Surrogate-model predictions for possibly hypothetical materials (not first-principles results):

According to ML-r2SCAN meta-GGA, a Cu3Tc gate on a-HfO2 (remark: a learned potential made the glass; this method failed a lab check) has an effective work function of 4.02 eV. At the ML-r2SCAN meta-GGA level, an InTa gate on a-HfO2 (remark: a learned potential made the glass; this method failed a lab check) shows an effective work function of 3.98 eV. At the ML-r2SCAN meta-GGA level, BaRu on amorphous HfSiO4 (remark: a learned potential made the glass; this method failed a lab check) shows an effective work function of 3.64 eV. According to ML-r2SCAN meta-GGA, Sr3Pd on amorphous ZrO2 (remark: a learned potential made the glass; this method failed a lab check) has an effective work function of 3.53 eV. According to ML-r2SCAN meta-GGA, a HfLa gate on a-HfO2 (remark: a learned potential made the glass; this method failed a lab check) has an effective work function of 3.30 eV. According to ML-r2SCAN meta-GGA, a CrTi gate on a-ZrO2 (remark: a learned potential made the glass; this method failed a lab check) has an effective work function of 3.77 eV. At the ML-r2SCAN meta-GGA level, a Pb3Sn gate on a-SiO2 (remark: a learned potential made the glass; this method failed a lab check) shows an effective work function of 3.96 eV. At the ML-r2SCAN meta-GGA level, a W3V gate on a-Al2O3, with 7 O/nm² at the interface (remark: a learned potential made the glass; this method failed a lab check) shows an effective work function of 4.79 eV. According to ML-r2SCAN meta-GGA, AgTi on amorphous HfSiO4 (remark: a learned potential made the glass; this method failed a lab check) has an effective work function of 3.96 eV. According to ML-r2SCAN meta-GGA, a largely disordered La3Ru gate on a-HfO2 (remark: a learned potential made the glass; this method failed a lab check) has an effective work function of 3.31 eV. According to ML-r2SCAN meta-GGA, a crystalline Ta3MoN4 gate on a-Al2O3, with 7 O/nm² at the interface (remark: a learned potential made the glass; this method failed a lab check) has an effective work function of 5.76 eV. At the ML-r2SCAN meta-GGA level, an AuV gate on a-HfSiO4 (remark: a learned potential made the glass; this method failed a lab check) shows an effective work function of 4.49 eV. At the ML-r2SCAN meta-GGA level, La3Al on amorphous HfSiO4 (remark: a learned potential made the glass; this method failed a lab check) shows an effective work function of 3.68 eV. At the ML-r2SCAN meta-GGA level, a crystalline W3Ti gate on a-ZrO2 (remark: a learned potential made the glass; this method failed a lab check) shows an effective work function of 3.85 eV. According to ML-r2SCAN meta-GGA, an IrTl gate on a-SiO2 (remark: a learned potential made the glass; this method failed a lab check) has an effective work function of 3.77 eV. According to ML-r2SCAN meta-GGA, a Si3Fe gate on a-Al2O3 (remark: a learned potential made the glass; this method failed a lab check) has an effective work function of 4.10 eV. According to ML-r2SCAN meta-GGA, a crystalline AlTc gate on a-ZrO2 (remark: a learned potential made the glass; this method failed a lab check) has an effective work function of 3.96 eV. At the ML-r2SCAN meta-GGA level, a Mn gate on a-SiO2 (remark: a learned potential made the glass; this method failed a lab check) shows an effective work function of 4.25 eV. At the ML-r2SCAN meta-GGA level, a largely disordered Cd gate on a-Al2O3 (remark: a learned potential made the glass; this method failed a lab check) shows an effective work function of 3.95 eV. At the ML-r2SCAN meta-GGA level, a Sr3Ca gate on a-SiO2 (remark: a learned potential made the glass; this method failed a lab check) shows an effective work function of 2.90 eV. According to ML-r2SCAN meta-GGA, a Pb3Ca gate on a-ZrO2 (remark: a learned potential made the glass; this method failed a lab check) has an effective work function of 3.64 eV. At the ML-r2SCAN meta-GGA level, a largely disordered AlIr gate on a-Al2O3 (remark: a learned potential made the glass; this method failed a lab check) shows an effective work function of 4.32 eV. At the ML-r2SCAN meta-GGA level, W3Zr on amorphous ZrO2 (remark: a learned potential made the glass; this method failed a lab check) shows an effective work function of 3.83 eV. At the ML-r2SCAN meta-GGA level, crystalline V3HfLa4 on amorphous ZrO2 (remark: a learned potential made the glass; this method failed a lab check) shows an effective work function of 3.54 eV. According to ML-r2SCAN meta-GGA, a largely disordered Mo3Be gate on a-HfO2, with 7 O/nm² at the interface (remark: a learned potential made the glass; this method failed a lab check) has an effective work function of 4.43 eV. At the ML-r2SCAN meta-GGA level, Sb3Y on amorphous HfO2 (remark: a learned potential made the glass; this method failed a lab check) shows an effective work function of 3.85 eV. According to ML-r2SCAN meta-GGA, a Sc3Ti gate on a-HfO2 (remark: a learned potential made the glass; this method failed a lab check) has an effective work function of 3.37 eV. According to ML-r2SCAN meta-GGA, a largely disordered Cd gate on a-ZrO2, with 7 O/nm² at the interface (remark: a learned potential made the glass; this method failed a lab check) has an effective work function of 4.95 eV. At the ML-r2SCAN meta-GGA level, V3Ni on amorphous ZrO2 with 4.5 O/nm² between them (remark: a learned potential made the glass; this method failed a lab check) shows an effective work function of 4.04 eV. At the ML-r2SCAN meta-GGA level, a largely disordered TlZn gate on a-ZrO2, with 4.5 O/nm² at the interface (remark: a learned potential made the glass; this method failed a lab check) shows an effective work function of 4.58 eV. According to ML-r2SCAN meta-GGA, a crystalline SbPtN2 gate on a-HfO2, with 4.5 O/nm² at the interface (remark: a learned potential made the glass; this method failed a lab check) has an effective work function of 5.00 eV. According to ML-r2SCAN meta-GGA, an AgHf gate on a-HfO2 (remark: a learned potential made the glass; this method failed a lab check) has an effective work function of 3.55 eV.